Estimates for ideal, clean interfaces

Fm-3m InTe(110) on P21/m HfSe3(10-1) / estimated r2SCAN+rVV10 (remark: this method failed a lab check: work of separation) / work of separation 0.54 J/m²
InP(100)/PbSe(110) junction / estimated r2SCAN+rVV10 / work of separation 0.83 J/m²
CdZnTe2(112) [zincblende (110)]/tetragonal GeO2(110) junction / estimated r2SCAN+rVV10 / work of separation 0.78 J/m²
ZrPtGe(001)/Hf2Si(001) junction / estimated r2SCAN+rVV10 / work of separation 4.11 J/m²